## L12 Ni$_{3}$Si(100) deposited on monoclinic ZrS$_{3}$(001)
ML-r2SCAN+rVV10 with HSE06 band edges results
remark: this method failed a lab check
electron injection barrier: 0.15 eV